Properties predicted by machine learning for possibly hypothetical materials (not first-principles results):

MnFeCl6 [P1] by ML-r2SCAN+rVV10 → incompressibility 18.9 GPa
CuRuO4 [Cmmm], (311) surface by ML-r²SCAN → surface energy σ 0.81 J/m2
Pm-3m ZrRu(111) on Fd-3m MgAl2O4(110) by ML-r2SCAN+rVV10 (remark: this method failed a lab check) → work of separation W_sep 1.98 J/m2
Bi2Hf5 [R-3m] by an ML model of the bands' velocities (r2SCAN, with PBEsol's spin-orbit correction) → Drude plasma frequency calculated with r2SCAN 2.95 eV
BP(110) (F-43m)/RuAs2(101) (Pnnm) heterostructure by ML-r2SCAN+rVV10 with HSE06 band edges → ΔEv (BP relative to RuAs2) -0.18 eV
C9Cr5LiSe8 [C2/m] by ML-PBEsol → modulus of rigidity 35.0 GPa
amorphous B-W-O (cation ratio B:W = 87:13) by ML-r²SCAN (remark: a learned potential made the glass) → static relative permittivity εr 4.56
AsBa2CoNbO5Sc [P-4m2] by ML-r2SCAN+rVV10 → incompressibility 128 GPa
Li6O12SiTi3 [Cmc2_1] by ML-r²SCAN → mh 5.2 m0
MgSeTeZn [R3m], arsenic incorporated on the selenium sublattice by ML-DD-RSH-CAM (remark: further charges may be stable) → (0/-1) defect level above the top of the valence band 0.51 eV
Cs4F15Fr2Tl3 [P2_12_12], at 300 K by ML-r²SCAN → isotopically pure lattice thermal conductivity 0.43 W/m·K
CdCl6HgNa2 [R3] by ML-HSE06 → predicted band gap 3.57 eV